YRh4Ge12 (space group Im-3) | ML-r²SCAN | SOC-corrected formation energy: -0.33 eV per atom
Sc6BiSe2S3 (space group C2/m, monoclinic) | ML-r2SCAN+rVV10 | max. plasma freq.: 3.46 eV
Ni3Rh4Cu2 (space group C2/m, monoclinic) | ML-r²SCAN | electronic density of states N(E_F) with SO coupling: 1.00 per eV per atom
MgNi7As2 (space group I4/mmm) | ML-r²SCAN | absorptive part ε_2 of the interband dielectric function averaged from 800 to 2500 nm: 45.6